Estimates for ideal, clean interfaces

TaNi3(010) on a Zn(0001) substrate by surrogate r2SCAN+rVV10 => work of separation W_sep 3.45 J m⁻²
Sr3SiO(100) on a CaO(100) substrate by surrogate r2SCAN+rVV10 => work of separation W_sep 0.43 J m⁻²
SnSe2(0001) on a CaMoO4(101) substrate by surrogate r2SCAN+rVV10 => work of separation W_sep 0.32 J m⁻²
P63/mmc VP(10-10) on Fd-3m ScNi2(100) by surrogate r2SCAN+rVV10 => work of separation W_sep 3.31 J m⁻²